About these data: all values are estimated by a machine-learned model of the named method and are neither calculated nor measured. Some random noise has been added.

The neutral-interstitial binding energy obtained with estimated HSE06 for one fluorine atom in an interstitial position added to the Mg2V complex in Si is 2.5 eV.
Estimated binding energy (positive if they attract) (between neutral defects) for a nearest-neighbor Alᵢ–Taᵢ pair in gallium antimonide (estimated HSE06): 0.6 eV.
Within estimated HSE06, the binding energy of the complex (neutral pair from neutral constituents, energy cost of separating the pair) for Co(i)–Al(Ge) in α-Ge comes to 0.8 eV.
Evaluating the E_bind for neutral pair from neutral constituents (energy cost of separating the pair) for C on Ge's site next to C on O's site in alpha-quartz GeO2 (P3121) with estimated HSE06 gives 2.2 eV.
Evaluating the relaxed separation energy per unit area for the nickel monoaluminide (110)-on-magnesium fluoride (100) (rutile structure) interface carrying an amount of magnesium equivalent to 0.58 ML (remark: not checked against measurements) with estimated r2SCAN gives 0.49 J/m2.
The estimated r2SCAN number for the work of separation (relaxed, with the impurity staying on whichever surface gives the lower energy) of Al-terminated Ti₂AlC(0001) (211 MAX structure) covered first with 2.1 carbon atoms per square nanometre and then with calcium(111) (remark: not checked against measurements) is 1.8 J/m2.
Question: For a single indium atom replacing Si at the plane of contact between tungsten disilicide and SiGe(110) (remark: an idealized interface), what is the interfacial segregation energy in estimated r2SCAN? Answer: -0.9 eV.
With the estimated HSE06 functional, the stepwise interstitial binding energy for tantalum at an interstitial site held at the vacancy-dopant cluster Si3V in diamond-cubic Ge (remark: all defects neutral) works out to 3.8 eV.
Applied to a film of palladium(001) on titanium dioxide (110) (rutile structure) with 11.1 titanium atoms per square nanometre at the interface (remark: this method failed a lab check: a work of adhesion's change between two substrates), estimated r2SCAN+rVV10 gives the film-substrate work of separation (including relaxation, with the impurity remaining on the surface where it is more stable) as about 3.9 J/m2.
In estimated r2SCAN, the bulk-to-interface transfer energy (dopant energy at the best interface site minus that in the semiconductor) associated with the a-Al₀.₇Ca₀.₃O₁.₃₅/SiGe₃(001) heterointerface hosting the indium-on-Si substitution (remark: an idealized interface; a learned potential made the glass) is -0.4 eV.
The short answer is that the estimated r2SCAN segregation energy (energy change on moving the dopant from inside the semiconductor to its most stable interface site) for the phosphorus-on-Si substitution at the buried interface of a-Al₀.₇Ca₀.₃O₁.₃₅-covered SiGe₃(001) (remark: an idealized interface; a learned potential made the glass) is -1.1 eV.
